Surrogate-model predictions

* Pm-3m TiTc(110) on Fm-3m BaF2(111): ML-r2SCAN+rVV10 (remark: this method failed a lab check: work of separation) work of separation per unit area 0.65 J m-2
* film of YPd3(100) on ScPt3(100): ML-r2SCAN+rVV10 work of separation per unit area 4.65 J m-2
* film of TaB(111) on CoAl(100): ML-r2SCAN+rVV10 work of separation per unit area 6.22 J m-2
* film of Nb3B4(001) on NdPO4(010): ML-r2SCAN+rVV10 (remark: this method failed a lab check: work of separation) work of separation per unit area 1.47 J m-2
* film of Ba3P2O8(0001) on Rb2Se(111): ML-r2SCAN+rVV10 work of separation per unit area 0.76 J m-2
* film of CaMg2Sb2(0001) on MnPS3(001): ML-r2SCAN+rVV10 work of separation per unit area 0.4 J m-2
* film of PtSn2(110) on Pt2Ge(11-21): ML-r2SCAN+rVV10 work of separation per unit area 2 J m-2
* film of Sn(110) on BaTiF6(11-20): ML-r2SCAN+rVV10 (remark: this method failed a lab check: work of separation) work of separation per unit area 0.26 J m-2
* film of Zr3GeO8(001) on MgTe2(100): ML-r2SCAN+rVV10 work of separation per unit area 0.77 J m-2
* CrB-structured TaB(111) covered by Pt(001): ML-r2SCAN+rVV10 (remark: this method has passed no lab check, and failed one on pairs that react) interface separation energy 5.57 J m-2
* Pnma SrTa2O6(100) on Pnma NdGaO3(001): ML-r2SCAN+rVV10 work of separation per unit area 2.62 J m-2
* R-3m PdCoO2(01-15) on Fm-3m Tl2PtCl6(100): ML-r2SCAN+rVV10 (remark: this method failed a lab check: work of separation) work of separation per unit area 1.06 J m-2
* film of Ti(0001) on HfSi2(010): ML-r2SCAN+rVV10 work of separation per unit area 5.28 J m-2
* film of Na(111) on ZnO2H2(001): ML-r2SCAN+rVV10 (remark: this method failed a lab check: work of separation) work of separation per unit area 1.04 J m-2
* Pm-3m LaPd3(100) on Pbcn Rh2S3(010): ML-r2SCAN+rVV10 (remark: this method failed a lab check: work of separation) work of separation per unit area 2.5 J m-2
* Pnma LaScO3(100) on Pnma YScO3(100): ML-r2SCAN+rVV10 work of separation per unit area 3.12 J m-2